Estimates for ideal, clean interfaces

* hexagonal WN(0001)/cubic Na(100) junction: ML-estimated r²SCAN+rVV10 work of separation W_sep 2.8 J/m2
* F-43m TiNiSn(110) on P-43m Cu3TaTe4(110): ML-estimated r²SCAN+rVV10 work of separation W_sep 1.31 J/m2
* hexagonal V₂AlC(0001)/tetragonal ZrH₂(112) junction: ML-estimated r²SCAN+rVV10 work of separation W_sep 3.01 J/m2
* tetragonal Mo₃B₂(100)/TaN(101̄1) (P6̄m2) junction: ML-estimated r²SCAN+rVV10 work of separation W_sep 4.73 J/m2
* cubic Y₂C₃(110)/cubic Fe(110) junction: ML-estimated r²SCAN+rVV10 work of separation W_sep 2.34 J/m2
* tetragonal Mo₅Ge₃(100)/cubic ErSb(100) junction: ML-estimated r²SCAN+rVV10 work of separation W_sep 1.75 J/m2
* tetragonal TiAl₃(001)/cubic LaP(100) junction: ML-estimated r²SCAN+rVV10 (remark: this method failed a lab check: work of separation) work of separation W_sep 1.68 J/m2
* cubic SrMg(100)/hexagonal Ti₂GaN(0001) junction: ML-estimated r²SCAN+rVV10 work of separation W_sep 2.43 J/m2
* hexagonal LiPd(101̄1)/hexagonal NbGe₂(101̄0) junction: ML-estimated r²SCAN+rVV10 work of separation W_sep 2.66 J/m2
* cubic LiTl(110)/orthorhombic FeAl₃Si₂(001) junction: ML-estimated r²SCAN+rVV10 work of separation W_sep 1.62 J/m2
* cubic ScRh₃(100)/trigonal Ta₂N(0001) junction: ML-estimated r²SCAN+rVV10 work of separation W_sep 6.61 J/m2
* cubic Ni(111)/hexagonal ZrNi₃(101̄1) junction: ML-estimated r²SCAN+rVV10 work of separation W_sep 4.12 J/m2